Machine-learning estimates for materials that may not exist (not first-principles results).

According to ML-r2SCAN meta-GGA, orthorhombic Cr$_2$CuAuFe (space group Pmm2, orthorhombic) has a bulk elastic modulus of 128 GPa.
At the ML-r2SCAN+rVV10 level, tetragonal Th$_4$Pd$_3$Te$_8$ (space group P$\bar{4}$m2, tetragonal) shows a formation energy of -1.17 eV atom⁻¹.
At the ML-r2SCAN meta-GGA level, trigonal ZnInSe$_2$ (space group P3m1, trigonal) shows a shear modulus G of 16.5 GPa.
At the ML-RPBE level, cubic ScAl (110) (space group Pm$\bar{3}$m, cubic) shows a RPBE-calculated chlorine adsorption energy ΔE_Cl* of -2.31 eV.